Surrogate-model predictions

We ran ML-estimated r2SCAN on S migration by the vacancy mechanism in Nb [Im-3m] (bcc, on Nb's site, paired with a vacancy of Nb) and found that its migration barrier is 1.08 eV.
We ran ML-predicted HSE06 on Sb substituting for Al adjacent to Mn occupying one Al site in wurtzite AlN [P63mc] (remark: shallow levels aren't counted) and found that its thermodynamic charge transition level (0/-1) from the valence band is 4.13 eV.
We ran surrogate HSE06 on the nearest-neighbour pair of Sr at a site normally held by Zn and the Ta_Zn substitutional defect in zinc-blende ZnSe (remark: shallow levels aren't counted) and found that its transition level above valence band (+1/0) is 2.24 eV.
We ran estimated HSE06 on a C_i interstitial next to a Ni_i interstitial in C [Fd-3m] (remark: shallow levels aren't counted) and found that its transition level below conduction band (0/-1) is 1.55 eV.
When the Zn_C-O_i pair in 4H-SiC is calculated with ML-estimated HSE06 (remark: shallow levels aren't counted), the ε(0/-1) above the valence band maximum is 1.67 eV.
When vanadium migration by the vacancy mechanism in Ge [Fd-3m] (diamond-cubic, on Ge's site, paired with a vacancy of Ge, charge +2) is calculated with ML-r²SCAN, the migration barrier is 1.43 eV.
We ran ML-predicted HSE06 on one N atom in place of a host P atom with a single Sr atom replacing Ga as its nearest neighbour in zinc-blende GaP (remark: shallow levels aren't counted) and found that its location of ε(+1/0) above the valence band edge is 0.02 eV.
When C on O's site next to interstitial Cr in HfZrO4 [Pc] (an ordered alloy) is calculated with ML-estimated HSE06 (remark: shallow levels aren't counted), the ε(+8/+6) − E_V is 2.1 eV.